Machine-learning estimates, not calculations

Calculations on the orthorhombic HfSi₂ (010)/ferroelectric orthorhombic ZrO₂ (100) interface with ML-estimated r2SCAN+rVV10 (remark: this method failed a lab check: work of separation) yield a W_sep of 2.5 J/m2.
With ML-estimated r2SCAN+rVV10, we obtain for the bcc Ta (110)/antifluorite Na₂O (111) interface (remark: this method failed a lab check: work of separation) a W_sep of 0.5 J/m2.
Calculations on the antifluorite Rh₂P (111)/cubic V₃Si (100) interface with ML-estimated r2SCAN+rVV10 yield a W_sep of 4 J/m2.
With ML-estimated r2SCAN+rVV10, we obtain for the hexagonal BeO (11-20)/cubic Ag₂O (110) interface a W_sep of 1.1 J/m2.